Estimates, from a fitted model

For each compound: ML-estimated bulk modulus K [GPa]; ML-estimated modulus of elasticity [GPa]; ML-estimated highest Γ-point phonon frequency [cm-1]
SbCrGe2O6 is 73, 100, 844
NiPd3S6 (nickel palladium sulfide) is 75, 81, 417
KCaMg2F7 (potassium calcium magnesium fluoride) is 69, 94, 582
Ho4Br6O is 31.9, 41.7, 393
Te5Os is 34.9, 46.2, 214
Fe2CoS4 (iron cobalt sulfide) is 79, 99, 378
CaHfF6 (calcium hafnium fluoride) is 44.6, 65, 629
Ba2EuO2 (barium europium oxide) is 37.3, 43.9, 267
Cd2Ir intermetallic is 101, 96, 183
Si3S2 is 36.0, 66, 552
Y2Hf1.9Ge0.1O7 is 179, 242, 803
RbTbF4 (rubidium terbium fluoride) is 55, 63, 419
BaInN2 (barium indium nitride) is 81, 97, 662
Cr3S8 (chromium sulfide) is 58, 99, 501
YRu3.6Eu0.4P12 is 167, 228, 497
NdPbS5 (neodymium lead sulfide) is 42.6, 54, 425